# A fitted model's guesses for possibly hypothetical materials

Calculations on Ac2Cu2O5 (actinium copper oxide) (#15) with ML-r2SCAN yield a cohesive energy of 5.6 eV per atom.

Calculations on the Ca-Ni-Ir compound CaNi2Ir3 (#191) with ML-r2SCAN yield a cohesive energy of 5.7 eV per atom.

Calculations on ScYIn2Se4 (scandium yttrium indium selenide) (#10) with ML-r²SCAN+rVV10 yield a cohesive energy of 4.5 eV per atom.

With ML-r2SCAN, we obtain for ZrPtB (zirconium platinum boride) (#198) a cohesive energy of 6.8 eV per atom.